Machine-learning estimates, not calculations

* 4H-SiC (space group P63mc), substitutional Ti on the Si site as a nearest neighbour of one Ga atom in place of a host C atom: ML-estimated HSE06 (remark: shallow levels aren't counted) E(0/-1) − E_VBM 1.4 eV
* monoclinic ZrO2 (space group P21/c), F atom at an interstitial site beside W substituting for Zr: estimated HSE06 neutral-state association energy 2.6 eV
* monoclinic HfO2 (space group P21/c), nearest-neighbour configuration of the Ba-on-Hf substitution and one Mn atom in place of a host Hf atom: surrogate HSE06 (remark: shallow levels aren't counted) location of ε(0/-1) above the valence band edge 1.6 eV
* wurtzite AlN, Sc at an Al site beside a Cd atom occupying an Al site: ML-predicted HSE06 (remark: shallow levels aren't counted) (+1/0) level measured from the valence band maximum 0.21 eV
* wurtzite GaN, B on the Ga sublattice immediately neighbouring the Ag_Ga substitutional defect: ML-estimated HSE06 binding energy of the neutral pair 0.52 eV
* α-Al2O3, Cu on the Al site next to Si in place of one Al atom: ML-HSE06 (remark: shallow levels aren't counted) thermodynamic charge transition level (+1/0) from the valence band 1.12 eV
* beta-Ga2O3 (space group C2/m), Sr substituting for Ga paired with W on the Ga site: ML-predicted HSE06 binding energy for Sr_Ga(-1) + W_Ga(0) → Sr_Ga–W_Ga(-1) 0.08 eV
* wurtzite ZnO (space group P63mc), Mg on Zn's site next to N on O's site: estimated HSE06 binding energy for Mg_Zn(0) + N_O(-1) → Mg_Zn–N_O(-1) -0.16 eV
* diamond cubic Si (space group Fd-3m), nearest-neighbour pair of a single Cu interstitial and Sb occupying one Si site: surrogate HSE06 (remark: shallow levels aren't counted) position of the +2/+1 level above the VBM 0.63 eV